Estimates for ideal, clean interfaces

1. cubic PbTiO<sub>3</sub> (110) on tetragonal Sm<sub>2</sub>O<sub>2</sub>Te (103): surrogate r²SCAN+rVV10 work of separation 1.38 J/m²
2. tetragonal BaNb<sub>7</sub>O<sub>9</sub> (001) on hexagonal BaAg<sub>5</sub> (0001): surrogate r²SCAN+rVV10 work of separation 1.17 J/m²
3. I4/mmm In(110) on Pmc21 AlInN2(110) [wurtzite (10-10)]: surrogate r²SCAN+rVV10 (remark: this method failed a lab check: work of separation) work of separation 1.39 J/m²
4. tetragonal InBi (001) on orthorhombic IrGe (101): surrogate r²SCAN+rVV10 work of separation 1.2 J/m²
5. cubic NiAl (110) on tetragonal Sr<sub>3</sub>Ti<sub>2</sub>O<sub>7</sub> (001): surrogate r²SCAN+rVV10 (remark: this method failed a lab check: work of separation) work of separation 1.03 J/m²
6. orthorhombic Bi<sub>2</sub>O<sub>2</sub>S (110) on orthorhombic Cu<sub>2</sub>CdGeS<sub>4</sub> (010): surrogate r²SCAN+rVV10 work of separation 0.47 J/m²
7. rhombohedral PdCoO<sub>2</sub> (01-12) on cubic CdS (100): surrogate r²SCAN+rVV10 (remark: this method failed a lab check: work of separation) work of separation 1.27 J/m²
8. rock-salt NaI (100) on P-AuBr (001): surrogate r²SCAN+rVV10 work of separation 0.17 J/m²
9. β-Ta<sub>2</sub>N (10-10) on c-BN (100): surrogate r²SCAN+rVV10 (remark: this method failed a lab check: work of separation) work of separation 4.75 J/m²
10. P63/mmc Ti2GaC(0001) on I4/mmm MoSi2(001): surrogate r²SCAN+rVV10 work of separation 4.65 J/m²
11. rutile RuO<sub>2</sub> (100) on orthorhombic PbCl<sub>2</sub> (001): surrogate r²SCAN+rVV10 (remark: this method failed a lab check: work of separation) work of separation 0.51 J/m²
12. cubic LiZn (111) on orthorhombic Cu<sub>2</sub>GeTe<sub>3</sub> (101): surrogate r²SCAN+rVV10 work of separation 1.57 J/m²